Machine-learning estimates, not calculations

| Crystal | Method | Ideal work of separation [J/m²] |
|---|---|---|
| I-43d Sc4C3(110) on I-42m Cu2ZnGeS4(110) | ML-r²SCAN+rVV10 | 2.96 |